{"formula": "1L antimonene contacted by Cr(110)", "xc": "ML-r2SCAN+rVV10 with HSE06 band edges", "remark": "this method failed a lab check", "electron barrier [eV]": 0.82}
{"formula": "1L TiS3 contacted by Al(111)", "xc": "ML-r2SCAN+rVV10 with HSE06 band edges", "remark": "this method failed a lab check", "electron barrier [eV]": 0.16}